Estimates, from a fitted model

Columns: ML-estimated highest phonon frequency [cm⁻¹]; ML-estimated energy of formation [eV/atom]; ML-estimated characteristic Debye temperature [K]; ML-estimated fusion temperature [kelvins]; ML-estimated thermal conductivity [W/mK]
CeTaSb3 is 210 -0.70 210 1653 4.1
KPdC2N is 2400 -0.02 220 885 3.6
Lu2CK2O2 is 680 -1.91 320 1608 2.5
CoK3S4 is 450 -1.01 220 923 1.3
Al2V is 400 -0.24 600 1702 14
NdFe3(BiO3)4 is 660 -1.77 320 1349 2.0
Cs6Pd5F22 is 590 -2.14 170 748 1.1
SrNiGaP2H3O10 (space group C2/c) is 2300 -2.18 500 1217 2.0
Eu3Te2Br2 is 150 -2.10 170 1370 1.1
ErWBrO4 is 900 -2.70 250 1578 2.4
K2AgBiH6 is 1700 -0.06 200 617 1.2
IrGeSe is 320 -0.49 370 1602 11
Nd3B8H3Ru6O27 is 1900 -2.20 490 1484 4.1
NaK(SO4)2 is 1300 -1.73 320 667 1.4
AgYO2 is 600 -2.53 300 2044 6.7
Nd2MgSnO6 is 670 -3.15 470 2250 3.6